Within ML-LDA, the (010) surface of BaIrIn (C2/m) is found to have a surface energy γ of 0.78 J m-2.
A (10-10) slab of KBaAs (P63/mmc) was studied in ML-r2SCAN, where its surface energy γ equals 0.41 J m-2.